Learned estimates of DFT results for real and hypothetical materials (not first-principles results):

Calculations on amorphous Ni84Al16 oxynitride with 50% N with ML-r²SCAN with HSE06's shift (remark: a learned potential made the glass; this method failed a lab check) yield a refractive index at 633 nm of 2.216.
Calculations on amorphous La2O3-doped ZrO2 (7.5 mol% La2O3) with ML-r²SCAN with HSE06's shift (remark: a learned potential made the glass; this method failed a lab check) yield a refractive index at 633 nm of 2.170.
Calculations on amorphous Hf0.92Lu0.08ON0.64 with ML-r²SCAN with HSE06's shift (remark: a learned potential made the glass; this method failed a lab check) yield a refractive index at 633 nm of 2.391.
Calculations on amorphous Hf0.63Zr0.37O1.15N0.57 with ML-r²SCAN with HSE06's shift (remark: a learned potential made the glass; this method failed a lab check) yield a refractive index at 633 nm of 2.410.
Calculations on amorphous ZrO2-SnO2 (27 mol% SnO2, balance ZrO2) with ML-r²SCAN with HSE06's shift (remark: a learned potential made the glass; this method failed a lab check) yield a refractive index at 633 nm of 2.143.
Calculations on amorphous C55H45 at 2.050 g/cm³ with ML-r²SCAN with HSE06's shift (remark: a learned potential made the glass; this method failed a lab check) yield a refractive index at 633 nm of 2.274.
With ML-r²SCAN with HSE06's shift, we obtain for amorphous Bi2O3-doped Ta2O5 (13 mol% Bi2O3) (remark: a learned potential made the glass; this method failed a lab check) a refractive index at 633 nm of 2.147.
With ML-r²SCAN with HSE06's shift, we obtain for amorphous ZrO2-Ga2O3 (molar ratio 78:22) (remark: a learned potential made the glass; this method failed a lab check) a refractive index at 633 nm of 2.089.